Estimates, from a fitted model

Columns: ML-estimated Debye θ [K]; ML-estimated thermal conductivity k [W/m·K]; ML-estimated melting point [K]
CoMo0.2Ti0.8H8Cu2N2O4 | 403 1.7 754
KZnBi | 171 2.1 911
LaRu0.8H0.2Ge | 258 1.9 1620
LuMoSi | 317 9 2127
Nb1.96Fe0.04GeC | 441 25 2208
PtBeP | 301 14 1360
GdVB4 | 746 13 2450
ErYS | 282 11 1972
LuPdZn | 226 27 1363
Rh2.64Pb0.36 | 363 46 1902
DyS5 | 221 3.3 871
NdGaSn3 | 200 16 901
Yb6MgSn6 | 198 9 1324
LiCa2GaGe2 | 340 2.0 1213
Na0.5Al0.98Si1.5Ga0.014 | 423 5.7 977
Cs2Se | 114 0.78 919
Mn0.04Zn0.96Ni3N | 332 17 1293
SmPd2Ge2 | 280 21 1670
Ba2MnSn2ClO7 | 305 2.0 1689
YCr4P12 | 591 5.1 1471
Zr2CoB | 387 15 1658
Zn0.98Hg0.02Se | 270 7.1 1698
Rh0.6Co0.4SbNb0.8 | 312 3.5 1521
Dy2Se3 | 235 1.5 1923
SmGe2Ru0.4Fe1.6 | 325 6.2 1600
CsAlCdI3Cl3 | 118 0.39 655
HoCu2.8Ga9.2 | 338 30 902
BaLa2Se2 [I4/mmm] | 198 10 1939
CaBeCu3Ru4S13 | 372 2.3 1267
TlGe3 [I4/mmm] | 199 14 594
BaSb [P6_3/mmc] | 178 1.4 1463
Zr2Ag12Sb7 | 193 7.1 1101